Approximate values from a learned model for real and hypothetical materials.

With ML-r²SCAN, we obtain for Hf2Te11 [Amm2] a bulk modulus B of 16.0 GPa.